Estimates, from a fitted model

Columns: ML-estimated fundamental band gap [electron volts]; ML-estimated microhardness [gigapascals]; ML-estimated elastic modulus [gigapascals]; ML-estimated thermal conductivity κ [W/(m K)]; ML-estimated average volume per atom [Å³]
Fm-3m Pb0.91Ba0.09Se 0.37 0.58 66 1.08 29.4
SrSn0.84Al0.16O3 4.31 9.9 214 3.36 12.81
Li2.97H0.03N 2.28 4.08 81 6.2 11.10
MnSb1.4As0.6O6 2.20 6.1 144 5.4 11.71
PrSc7Rh2O15 2.54 12.8 204 2.85 11.55
PrRbTe2 2.23 1.24 40.7 1.53 39.1
Cd3.2Zn0.8Sb2I3 1.89 1.27 29.6 0.67 33.1
Cs2Te0.4S0.6 3.12 0.51 15.1 0.64 45.3